ML estimates for materials that may not exist (not first-principles results):

[ML-r²SCAN] Sr₆MgSc₅Cd₄Pt₁₆ (R3m, rhombohedral): plasmonic quality −ε1/ε2 at 633 nm = 0.41
[ML-r²SCAN+rVV10 shifted to the HSE06 gap] YOAt (P4/nmm, tetragonal): refractive index at 589 nm = 2.34
[ML-r²SCAN shifted to the HSE06 gap] SbF3 (R-3c): refractive index at 589 nm (across c) = 1.70
[ML-r²SCAN] Ca₇TaNiAs₂N₅ (C2/m, monoclinic): vibrational free energy (298 K) = 12 meV/atom